# Surrogate-model predictions for materials that may not exist

Q: What does ML-HSE06 give for hydrogen in an interstitial position (H$_{\mathrm{i}}$) in Ca$_{4}$Sn$_{9}$Te$_{13}$ (I4/m, #87) (remark: further charges may be stable)?
A: The transition level below conduction band (+1/0) is 0.39 eV.

Q: What does ML-HSE06 give for Fe on Mg's site in Mg2HgCdS4 (I-42m) (remark: further charges may be stable)?
A: The transition level below conduction band (+1/0) is 1.47 eV.

Q: What does ML-r2SCAN with HSE06 band edges give for a silver interstitial (Ag$_{\mathrm{i}}$) in orthorhombic silver indium disulfide (remark: further charges may be stable)?
A: The transition level below conduction band (+1/0) is 0.00 eV.

Q: What does ML-HSE06 give for an antimony interstitial (Sb$_{\mathrm{i}}$) in La$_{3}$Sc$_{3}$Sb$_{4}$ (I$\bar{4}$3d, #220) (remark: further charges may be stable)?
A: The transition level below conduction band (+1/0) is 0.48 eV.

Q: What does ML-HSE06 give for Be on B's site in CaLaB3Se7 (P21) (remark: further charges may be stable)?
A: The transition level below conduction band (+1/0) is 2.30 eV.

Q: What does ML-r2SCAN+rVV10 with HSE06 band edges give for interstitial H in TiS2 (R-3m) (remark: further charges may be stable)?
A: The transition level below conduction band (+1/0) is 0.00 eV.

Task: estimate the ML-r2SCAN with HSE06 band edges result for a cobalt-for-cadmium substitution (Co$_{\mathrm{Cd}}$) in cadmium metagermanate (C2/c, #15) (remark: further charges may be stable).
Answer: transition level below conduction band (+1/0) 1.91 eV

Task: estimate the ML-HSE06 result for Te on Sb's site in ZnCsSbTe (R3m) (remark: further charges may be stable).
Answer: transition level below conduction band (+1/0) 0.33 eV

Q: What does ML-HSE06 give for a sulfur-for-nitrogen substitution (S$_{\mathrm{N}}$) in SrBe$_{2}$N$_{2}$ (I4/mcm, #140) (remark: further charges may be stable)?
A: The transition level below conduction band (+1/0) is 0.04 eV.

Q: What does ML-r2SCAN with HSE06 band edges give for an antimony-on-oxygen antisite defect (Sb$_{\mathrm{O}}$) in ZrSbO$_{4}$ (P$\bar{1}$, #2) (remark: further charges may be stable)?
A: The transition level below conduction band (+1/0) is 1.40 eV.

Q: What does ML-HSE06 give for a niobium-for-zirconium substitution (Nb$_{\mathrm{Zr}}$) in SrZr(PO$_{4}$)$_{2}$ (P$\bar{1}$, #2) (remark: further charges may be stable)?
A: The transition level below conduction band (+1/0) is 2.88 eV.

Task: estimate the ML-DD-RSH-CAM result for an oxygen interstitial (O$_{\mathrm{i}}$) in dicalcium germanate (Fddd, #70) (remark: further charges may be stable).
Answer: transition level below conduction band (+1/0) 4.91 eV

Q: What does ML-r2SCAN with HSE06 band edges give for a niobium interstitial (Nb$_{\mathrm{i}}$) in Ca$_{2}$NbN$_{3}$ (C2/c, #15) (remark: further charges may be stable)?
A: The transition level below conduction band (+1/0) is 0.48 eV.

Task: estimate the ML-r2SCAN with HSE06 band edges result for a silicon-for-gallium substitution (Si$_{\mathrm{Ga}}$) in ordered AgGaSe$_{0.5}$S$_{1.5}$ (C2, #5) (remark: further charges may be stable).
Answer: transition level below conduction band (+1/0) 0.00 eV

Task: estimate the ML-r2SCAN with HSE06 band edges result for an oxygen-for-antimony substitution (O$_{\mathrm{Sb}}$) in AgCu$_{2}$SbS$_{4}$ (I$\bar{4}$2m, #121) (remark: further charges may be stable).
Answer: transition level below conduction band (+1/0) 0.23 eV

Task: estimate the ML-r2SCAN+rVV10 with HSE06 band edges result for a tin-on-calcium antisite defect (Sn$_{\mathrm{Ca}}$) in CaSnAs$_{2}$ (I$\bar{4}$2d, #122) (remark: further charges may be stable).
Answer: transition level below conduction band (+1/0) 0.78 eV

Task: estimate the ML-r2SCAN+rVV10 with HSE06 band edges result for Al on Zn's site in Cd2ZnSe2S (Cmc21) (remark: further charges may be stable).
Answer: transition level below conduction band (+1/0) 0.02 eV

Q: What does ML-r2SCAN+rVV10 with HSE06 band edges give for N on O's site in Sr3GeO (Pm-3m) (remark: further charges may be stable)?
A: The transition level below conduction band (+1/0) is 0.62 eV.

Task: estimate the ML-HSE06 result for an iodine-for-tellurium substitution (I$_{\mathrm{Te}}$) in Ca$_{2}$Al$_{2}$Te$_{2}$O$_{9}$ (Pbcn, #60) (remark: further charges may be stable).
Answer: transition level below conduction band (+1/0) 2.00 eV

Task: estimate the ML-HSE06 result for a fluorine-for-tellurium substitution (F$_{\mathrm{Te}}$) in Li$_{8}$As$_{2}$Te (R$\bar{3}$m, #166) (remark: further charges may be stable).
Answer: transition level below conduction band (+1/0) 0.65 eV

Q: What does ML-r2SCAN with HSE06 band edges give for a phosphorus-site vacancy (V$_{\mathrm{P}}$) in RuGa$_{4}$P$_{4}$ (P1, #1) (remark: further charges may be stable)?
A: The transition level below conduction band (+1/0) is 0.89 eV.

Task: estimate the ML-r2SCAN+rVV10 with HSE06 band edges result for Cd on Cs's site in CsCdF3 (P63/mmc) (remark: further charges may be stable).
Answer: transition level below conduction band (+1/0) 1.93 eV

Task: estimate the ML-DD-RSH-CAM result for a strontium-for-silver substitution (Sr$_{\mathrm{Ag}}$) in Cs$_{3}$Ag$_{3}$Sb$_{2}$ (R$\bar{3}$m, #166) (remark: further charges may be stable).
Answer: transition level below conduction band (+1/0) 0.37 eV

Q: What does ML-HSE06 give for Te on As's site in Ba3As14 (P21/c) (remark: further charges may be stable)?
A: The transition level below conduction band (+1/0) is 0.56 eV.